Calculated results with some random noise added

We ran approximate r2SCAN on Au migration by the interstitial mechanism in ZnTe (space group F-43m) (zinc-blende, charge +1) (remark: The lowest form's or the saddle's largest moves, in the smaller cell and then in HSE06, add up to over 0.8 Å, so HSE06's value is less sure) and found that its activation energy for migration (in all three dimensions) is 0.22 eV.

We ran approximate r2SCAN on vacancy-mediated Sn diffusion in Nb (space group Im-3m) (bcc, on Nb's site, paired with a vacancy of Nb) and found that its kinetic barrier to long-range diffusion (in all three dimensions) is 0.35 eV.